Surrogate-model predictions

rutile GeO2, nitrogen-tantalum pair (N_O–Ta_Ge); estimated HSE06; binding energy (positive if they attract) (N_O(-1) + Ta_Ge(+1) → N_O–Ta_Ge(0)): 0.61 eV
rutile SnO2 (#136), carbon-gallium pair (C_Sn–Ga_Sn); ML-HSE06 (remark: shallow levels aren't counted); transition level above valence band (+1/0): 0.66 eV
alpha-quartz SiO2 (#154), arsenic-oxygen pair (As_O–O_i); ML-HSE06 (remark: shallow levels aren't counted); transition level above valence band (+3/+2): 0.69 eV
hexagonal La2O3, nickel-silicon pair (Ni_La–Si_La); estimated HSE06; binding energy (positive if they attract) (Ni_La(0) + Si_La(+1) → Ni_La–Si_La(+1)): 0.41 eV
3C-SiC (#216), diffusion of interstitial titanium, net charge 0; estimated HSE06; migration barrier: 2.25 eV
HfZrO4 (#7), nitrogen-oxygen pair (N_O–O_i), an ordered alloy; ML-HSE06 (remark: shallow levels aren't counted); transition level above valence band (+5/+3): 1.03 eV
ceria (CeO2) (Fm-3m), N on O's site next to Si on O's site; ML-estimated HSE06; binding energy (positive if they attract) (N_O(-1) + Si_O(+2) → N_O–Si_O(+1)): 1.97 eV
HfO2 (#29), lutetium-tin pair (Lu_Hf–Sn_Hf); estimated HSE06; binding energy (positive if they attract) (Lu_Hf(-1) + Sn_Hf(-2) → Lu_Hf–Sn_Hf(-3)): -0.18 eV
c-In2O3, selenium-manganese pair (Se_O–Mn_i); estimated HSE06 (remark: shallow levels aren't counted); transition level above valence band (+1/0): 2.58 eV
orthorhombic NiSi (#62), V_Si-mediated Lu_Si diffusion; estimated r2SCAN; migration barrier: 2.07 eV
C (Fd-3m), Sn on C's site next to interstitial K; ML-HSE06; binding energy (positive if they attract) (Sn_C(0) + K_i(+1) + 2 e⁻ → Sn_C–K_i(-1)): 0.3 eV
GaN, carbon-rhenium pair (C_Ga–Re_Ga); ML-HSE06 (remark: shallow levels aren't counted); transition level above valence band (+2/+1): 2.12 eV
zinc-blende ZnSe (F-43m), As on Se's site next to Li on Zn's site; ML-estimated HSE06; binding energy (positive if they attract) (As_Se(+1) + Li_Zn(-1) → As_Se–Li_Zn(0)): 0.73 eV
AlN, magnesium-nitrogen pair (Mg_Al–N_i); ML-predicted HSE06; binding energy (positive if they attract) (Mg_Al(-1) + N_i(0) → Mg_Al–N_i(-1)): 0.39 eV
beta-Si3N4, arsenic-potassium pair (As_N–K_Si); ML-estimated HSE06 (remark: shallow levels aren't counted); transition level above valence band (+1/0): 1.64 eV
sinoite (Si2N2O), nitrogen-zirconium pair (N_O–Zr_Si); ML-predicted HSE06; binding energy (positive if they attract) (N_O(0) + Zr_Si(0) → N_O–Zr_Si(0)): -0.1 eV
GaAs, diffusion of interstitial vanadium, net charge 0; ML-predicted r2SCAN; migration barrier: 1.13 eV
zinc-blende InP (F-43m), Ga on P's site next to Si on In's site; surrogate HSE06; binding energy (positive if they attract) (between neutral defects): 1.35 eV
CuAu-I ordered InGaAs2 (P-4m2), C on As's site next to P on In's site, an ordered alloy; surrogate HSE06; binding energy (positive if they attract) (C_As(-1) + P_In(+2) → C_As–P_In(+1)): 0.65 eV
monoclinic Ga2O3, phosphorus-chromium pair (P_Ga–Cr_i); ML-predicted HSE06; binding energy (positive if they attract) (P_Ga(+2) + Cr_i(+1) → P_Ga–Cr_i(+3)): -0.54 eV
alpha-BeO, calcium-indium pair (Ca_Be–In_Be); surrogate HSE06; binding energy (positive if they attract) (Ca_Be(+1) + In_Be(+1) → Ca_Be–In_Be(+2)): -0.34 eV
2H-WS2, titanium-hydrogen pair (Ti_W–H_i); surrogate HSE06 (remark: shallow levels aren't counted); transition level above valence band (0/-1): 0.12 eV
tetragonal SrTiO3 (I4/mcm), Ta on Sr's site next to Ta on Ti's site; ML-HSE06 (remark: shallow levels aren't counted); transition level above valence band (+4/+3): 2.8 eV
rhombohedral LaAlO3 (R-3c), Ti on Al's site next to interstitial F; surrogate HSE06 (remark: shallow levels aren't counted); transition level above valence band (+2/+1): 0.25 eV
bulk 2H-MoS2 (#194), diffusion of interstitial tungsten, doubly positive; ML-estimated r2SCAN; migration barrier: 1.27 eV
LiTaO3 (R3c), Au migration by the interstitial mechanism, rhombohedral, charge +2; surrogate r2SCAN; migration barrier: 1.55 eV
MgO, V_Mg-mediated Ti_Mg diffusion, singly negative; surrogate r2SCAN; migration barrier: 2.73 eV
rock salt TiC (#225), V_Ti-mediated Hf_Ti diffusion; ML-r2SCAN; migration barrier: 5.18 eV
cubic Y2O3 (#206), zirconium-carbon pair (Zr_Y–C_i); ML-predicted HSE06 (remark: shallow levels aren't counted); transition level above valence band (-1/-2): 5.55 eV
WC-type TaN (#187), V_N-mediated Co_N diffusion; ML-r2SCAN; migration barrier: 4.78 eV
α-Al2O3, beryllium-sulfur pair (Be_Al–S_O); surrogate HSE06 (remark: shallow levels aren't counted); transition level above valence band (0/-1): 2.43 eV
2H-WSe2, carbon-scandium pair (C_Se–Sc_W); ML-estimated HSE06 (remark: shallow levels aren't counted); transition level above valence band (0/-1): 0.46 eV